formula; space group; theory; remark; result
BiSeBr; Pnma; ML-r2SCAN+rVV10 and r2SCAN; -; hole polaron binding 39 meV
YNiCu; C2/m; ML-r2SCAN; -; permittivity at 633 nm (ε2) 20.9
CrCo7; Im-3m; ML-r2SCAN; -; size of the spin polarisation at Fermi level 65.6 %
Ac2PdCoO6; R-3; ML-r2SCAN+U; -; formation energy with spin-orbit coupling -2.47 eV/atom
Cs2ReBrF5; I4mm; ML-r2SCAN; -; largest spin moment within a sphere 1.50 μB
melt-quenched amorphous Ta19.4Na7.6P5.9O67.1; -; ML-r2SCAN+rVV10; a learned potential made the glass; mean coordination of the cations 5.37
Ba2La2CaTe2O12; R3m; ML-r2SCAN+U and HSE06; -; highest polar longitudinal frequency 761 cm-1
SrSc4Si5; P4/mmm; ML-r2SCAN; -; interband ε2 (5 eV) 9.2